Surrogate-model predictions

Within ML-predicted r²SCAN+rVV10, the I4/mmm SrGa₄ (103)/Cmcm LaRh (010) interface is found to have a work of separation of 1.59 J/m². P63/mmc InSe(0001) on R-3m RbSmS2(0001) was studied in ML-predicted r²SCAN+rVV10, where its work of separation equals 0.22 J/m². the Fm3̄m ThN (111)/P3̄m1 Ni₂In₃ (0001) interface was studied in ML-predicted r²SCAN+rVV10, where its work of separation equals 2.7 J/m². Within ML-predicted r²SCAN+rVV10, the Fm3̄m Yb (110)/Fm3̄m Li₂Se (111) interface (remark: this method failed a lab check: work of separation) is found to have a work of separation of 0.64 J/m².